| crystal | symmetry | theory | remark | top zone-centre optical mode [cm^-1] |
|---|---|---|---|---|
| CsBaAsS4 | Pnma | ML-r2SCAN+rVV10 | without LO-TO splitting | 439 |
| PdSb4SiO7(BO3)2 | No. 1 | ML-HSE06 hybrid DFT | without LO-TO splitting | 1469 |